These calculated values have been blurred a little, so none is exact

| crystal | symmetry | case | functional | remark | result |
|---|---|---|---|---|---|
| rutile TiO2 | - | Ga on Ti's site next to Nb on Ti's site | approximate HSE06 | sensitive to the host's soft mode | +1/0 ionization level above the VBM 0.41 eV |
| zinc-blende AlAs | - | Be substituting for Al next to an empty Al lattice site | approximate HSE06 | the host may rearrange around Be_Al–v_Al(0); Be_Al–v_Al can rearrange into a lower defect | transition level above valence band (0/-2) 1.29 eV |
| 4H-SiC | - | one Ga atom in place of a host Si atom adjacent to the Cl-on-C substitution | approximate HSE06 | - | energy of the 0/-1 transition above the valence band top 3.42 eV |
| zinc-blende GaSb | - | complex of Si substituting for Sb and a V_Ga vacancy | approximate HSE06 | Si_Sb–v_Ga can rearrange into a lower defect | transition level above valence band (-2/-3) 0.36 eV |
| Hf0.5Zr0.5O2 in hafnia's polar orthorhombic form, with Hf and Zr in alternate (001) planes | - | complex of Ga replacing a Hf atom and a Ti atom occupying a Hf site | approximate HSE06 | - | -1/-2 level relative to the VBM 4.27 eV |
| germanium | - | sulfur at a germanium site | approximate HSE06 | - | ε(+1/0) referenced to the valence band edge 0.51 eV |
| wurtzite GaN | - | Al on the Ga sublattice next to substitutional C on the N site | approximate HSE06 | - | +3/0 charge-state transition energy above the VBM 0.52 eV |
| monoclinic HfO2 | P21/c | V_Hf vacancy paired with a Li atom at an interstitial site | approximate HSE06 | the host may rearrange around v_Hf–Li_i(+1) | +1/-1 thermodynamic level (from VBM) 1.46 eV |
| sinoite (Si2N2O) | - | N vacancy | approximate HSE06 | v_N can rearrange into a lower defect; at or just beyond a band edge in HSE06 | ε(-2/-3) − E_V 6.52 eV |
| bixbyite Sc2O3 | - | Si in place of one Sc atom beside N substituting for O | approximate HSE06 | - | energy of the +5/+4 transition above the valence band top 1.47 eV |
| wurtzite AlN | P63mc | Si_Al-Si_Al complex | approximate HSE06 | at or just beyond a band edge in HSE06 | location of ε(0/-2) above the valence band edge 5.18 eV |
| monoclinic ZrO2 | - | Mg_Zr substitution beside chlorine in place of one oxygen atom | approximate HSE06 | - | transition level above valence band (-1/-2) 4.89 eV |